Estimates, from a fitted model

Columns: ML-estimated Debye temperature [K]; ML-estimated thermal conductivity [W/(m K)]; ML-estimated highest Raman-active frequency [meV]; ML-estimated enthalpy of formation [eV per atom]
Be3PrP3 is 501, 6.1, 73.9, -0.81
Ir3Sn3NiMn9Mg2 is 308, 4.77, 37.8, -0.26
WO0.5Se1.5 is 231, 14.6, 70.5, -0.87
LuCu4Co is 298, 35.5, 35.2, -0.19
In3Ti is 279, 34.8, 25.1, -0.18
InH6BiTi3ClO3 is 272, 1.46, 249, -1.18
Ar0.8Eu0.2 (Fm-3m, No. 225) is 109, 2.35, 28.2, -0.47
RuSmC2 is 418, 13.4, 124, -0.32
ErSiNi2 is 359, 13.6, 43.4, -0.74
Fe0.05Co0.95 is 449, 91, 34.7, 0.01
PbCu2Nb is 184, 18.1, 24.0, 0.03
Ce3(B3Ir4)2 is 334, 9.9, 81.9, -0.70
LaCrSi3 (P63/mmc) is 365, 5.3, 52.6, -0.54
LuSiFe is 318, 7.3, 44.0, -0.63
EuFe2Si2 is 365, 7.0, 49.3, -0.51
Fe10V2Ba is 342, 8.0, 40.8, 0.01
BiGaLa is 203, 3.55, 23.1, -0.81
PtSmAs is 245, 7.3, 23.4, -1.30
BeLi2 is 463, 56, 65.3, 0.06
MgTi2O10V2 is 557, 2.94, 118, -2.85
La0.9Ba0.1AgSb2 is 252, 17.8, 19.2, -0.79
Cu2SnS2 is 257, 0.97, 38.7, -0.37
Zr0.8Ni0.2Cr2 is 394, 9.9, 42.8, -0.09
Bi2Ta is 196, 8.4, 20.5, -0.03
GaCMo is 477, 18.6, 87.7, -0.13
NdSc3 is 264, 10.2, 25.5, -0.11
Co6Cr6B is 537, 5.5, 57.1, -0.08
EuFe0.6Ni1.4As2 (I4/mmm, No. 139) is 223, 8.6, 32.5, -0.74
SbNiAs is 298, 31.6, 34.6, -0.27
LaNi2P1.84Ge0.16 is 417, 13.2, 42.0, -1.01
Sn3Zr5B is 351, 12.1, 54.4, -0.79
Ru6MgAs4 is 330, 7.1, 43.9, -0.35